Approximate values: calculated results with some random noise added.

Based on approximate DFT-HSE06, the metastable (2+/+) double donor level above the valence band for an In-for-Ga substitution complexed with a N-for-O substitution in monoclinic gallia is estimated at 0.4 eV.
Turning to an As-for-N substitution complexed with a Ga self-interstitial in hexagonal gallium(III) nitride, the approximate DFT-r2SCAN metastable (3+/2+) triple donor level above the valence band amounts to about 1.65 eV.
For a vacancy on the N sublattice complexed with interstitial H in wurtzite gallium(III) nitride, the metastable (+/0) donor level above the valence band expected from approximate DFT-HSE06 is 2.0 eV.
Modelling a Hf-for-Ge substitution complexed with a P-for-Ge substitution in alpha-quartz germanium oxide (P3<sub>1</sub>21) (remark: the host may rearrange around Hf_Ge–P_Ge(-1)) with approximate DFT-HSE06, one finds that the metastable (0/-) acceptor level above the valence band is 4.27 eV.
